# Approximate values from a learned model for materials that may not exist (not simulated directly)

Ca3C3Se (space group P3m1) | ML-DFT (r2SCAN) | compression modulus 57 GPa
Ni₅Co₄Ge (space group P1̄) | ML-DFT (r2SCAN) | compression modulus 208 GPa